Within ML-HSE06 hybrid DFT, interstitial H in Sc2W3O12 in Pbcn (remark: further charges may be stable) is found to have a (0/+) thermodynamic transition level above the valence band edge of 4.39 eV. Within ML-HSE06 hybrid DFT, C on Sb's site in K6Na3GaSb4 in P63/mmc (remark: further charges may be stable) is found to have a (0/+) thermodynamic transition level above the valence band edge of 0.59 eV. An In substitutional on Cd in Mg2Cd2TeSe3 in C2, no. 5 was studied in ML-r2SCAN+rVV10 with HSE06 band edges (remark: further charges may be stable), where its (0/+) thermodynamic transition level above the valence band edge equals 2.29 eV. A Sb substitutional on Ge in germanium(IV) sulfide in Fdd2, no. 43 was studied in ML-r2SCAN+rVV10 with HSE06 band edges (remark: further charges may be stable), where its (0/+) thermodynamic transition level above the valence band edge equals 1.74 eV. An In substitutional on S in Ho4TeSeS2O2 in P1, no. 1 was studied in ML-DD-RSH-CAM (remark: further charges may be stable; 4f levels left out), where its (0/+) thermodynamic transition level above the valence band edge equals 1.59 eV. Within ML-HSE06 hybrid DFT, a Si substitutional on Ga in Ga7BN8 in Cm, no. 8 (remark: further charges may be stable) is found to have a (0/+) thermodynamic transition level above the valence band edge of 3.42 eV. A vanadium substitutional on Ge in Cd2GeSiP4 in I-4, no. 82 was studied in ML-HSE06 hybrid DFT (remark: further charges may be stable), where its (0/+) thermodynamic transition level above the valence band edge equals 0.01 eV. Within ML-HSE06 hybrid DFT, a La substitutional on Lu in KLuMnS3 in Cmcm, no. 63 (remark: further charges may be stable) is found to have a (0/+) thermodynamic transition level above the valence band edge of 0.12 eV. Within ML-r2SCAN+rVV10 with HSE06 band edges, a Ti substitutional on S in Mo3WSe4S4 in P-1, no. 2 (remark: further charges may be stable) is found to have a (0/+) thermodynamic transition level above the valence band edge of 0.37 eV. Within ML-r2SCAN with HSE06 band edges, interstitial Ti in TiAuSn in F-43m, no. 216 (remark: further charges may be stable) is found to have a (0/+) thermodynamic transition level above the valence band edge of 0.71 eV. A Nb substitutional on Zr in Lu2ZrO5 in Cmcm, no. 63 was studied in ML-HSE06 hybrid DFT (remark: further charges may be stable), where its (0/+) thermodynamic transition level above the valence band edge equals 4.05 eV. Within ML-HSE06 hybrid DFT, interstitial Mn in Ba3Mn4ZnO10 in R3c, no. 161 (remark: further charges may be stable) is found to have a (0/+) thermodynamic transition level above the valence band edge of 2.56 eV.